Crystal & Space group & Method & Room-temperature resistivity [μΩ-cm] \\
\hline
Cr$_{2}$MnGaC & P4/mmm & ML-r²SCAN & 57 \\
titanium monosilicide & P4/nmm & ML-GGA-PBEsol & 18.9 \\
Cu$_{2}$Ru$_{2}$O$_{5}$ & P-1 & ML-GGA-PBEsol & 114 \\
LaSn$_{2}$ & Imma & ML-r²SCAN & 46.1 \\
Li$_{2}$CuZn & F-43m & ML-r²SCAN & 6.2 \\
CuTi$_{3}$S$_{6}$ & Pnnm & ML-PBEsol + spin-orbit coupling & 121 \\
CsCu$_{4}$Te$_{3}$ & P4/mmm & ML-r²SCAN & 69 \\
SrCu$_{2}$Zn$_{4}$ & I4/mmm & ML-r²SCAN & 18.0 \\
CaPdIn2 & R3c & ML-r²SCAN & 21.6 \\
CoRuCu & P3m1 & ML-r²SCAN & 11.7 \\
lutetium diboride & P6/mmm & ML-PBEsol + spin-orbit coupling & 9.9 \\
YTi$_{8}$VTc$_{2}$Sn & P4/mmm & ML-r²SCAN & 109 \\
BaY$_{2}$Mn$_{2}$Ge$_{8}$ & I4/mmm & ML-r²SCAN & 105 \\
Y$_{20}$Sc$_{6}$Zn$_{9}$Cu$_{5}$ & P4/mmm & ML-r²SCAN & 127 \\
CrFe$_{6}$Ge & P4/mmm & ML-r²SCAN & 28.3 \\
Ti4P3Pd5Pt3 & Fd-3m & ML-r²SCAN & 162 \\
Y$_{3}$Se$_{4}$ & C2/m & ML-r²SCAN & 45.4 \\
Sc$_{6}$ZnAgB$_{2}$ & Pm-3m & ML-r²SCAN & 113 \\
As2Ga3 & P-3m1 & ML-r²SCAN & 40.6 \\
Sr6Al12Co8Pd5Rh9 & Cmc21 & ML-r²SCAN & 62 \\
Hf$_{3}$GeN & Cmcm & ML-r²SCAN & 34.3 \\
Y$_{5}$Co$_{2}$Pd & I4/mcm & ML-GGA-PBEsol & 127 \\
SrCo & P4/nmm & ML-GGA-PBEsol & 21.6 \\
FeAg & Pm-3m & ML-r²SCAN & 5.6 \\